These calculated values have been blurred a little, so none is exact

1. B1 MgO, O vacancy as a nearest neighbour of one Ga atom in place of a host Mg atom: approximate HSE06 ε(+2/+1) above the valence band maximum 2.78 eV
2. hexagonal GaN, Be interstitial beside substitutional As on the N sublattice: approximate HSE06 binding energy (Fermi level at the valence band's top) -0.16 eV
3. monoclinic HfO2, N on O's site next to Ta on Hf's site: approximate HSE06 (remark: the host may rearrange around N_O–Ta_Hf(+5)) energy of the +5/+3 transition above the valence band top 0.6 eV
4. rhombohedral LaAlO3, nearest-neighbour configuration of the O vacancy and the Ca_La substitutional defect: approximate HSE06 binding energy, neutral complex from neutral partners 3.79 eV
5. baddeleyite (ZrO2), Nb_Zr-Sc_Zr complex: approximate HSE06 reaction energy gain for Nb_Zr(-1) + Sc_Zr(-1) → Nb_Zr–Sc_Zr(-2) -0.39 eV
6. α-quartz SiO2 (P3221), substitutional Mg on the Si sublattice beside substitutional Ge on the Si sublattice: approximate HSE06 0/-1 level, VBM-referenced 2.33 eV
7. zircon, ZrSiO4, N on O's site next to P on Si's site: approximate HSE06 (+2/+1) level measured from the valence band maximum 1.44 eV
8. hafnon, HfSiO4, P at a Si site paired with Ti at a Hf site: approximate HSE06 transition level above valence band (0/-1) 5.68 eV
9. θ-Al2O3 (C2/m), Ga_Al-Si_Al complex: approximate HSE06 charge-conserving binding energy for Ga_Al(0) + Si_Al(+1) → Ga_Al–Si_Al(+1) 0.46 eV
10. 2H-AlN, Sc occupying one Al site immediately neighbouring a vacant N site: approximate HSE06 binding energy (positive if they attract) (Sc_Al(0) + v_N(+1) → Sc_Al–v_N(+1)) 0.44 eV
11. rutile GeO2, N_O-N_O complex: approximate HSE06 energy of the +3/+2 transition below the conduction band bottom 2.69 eV
12. silicon, Au_Si substitution next to P substituting for Si: approximate HSE06 (remark: at or just beyond a band edge in HSE06) transition level for -1/-2 relative to the VBM 0.83 eV
13. SrTiO3 (I4/mcm), migration of interstitial H, tetragonal, charge +1: approximate r2SCAN migration barrier (in all three dimensions) 0.34 eV
14. bixbyite In2O3, Ti substituting for In adjacent to substitutional Mg on the In site: approximate HSE06 binding energy in the neutral charge state 2.19 eV
15. HfZrO4 (Pc), F on O's site next to F on O's site, an ordered alloy: approximate HSE06 neutral-state association energy -0.44 eV
16. InGaAs2 (P-4m2), interstitial Al, q = +3, ordered zinc-blende: approximate r2SCAN diffusion barrier (within the (0 0 1) plane) 1.37 eV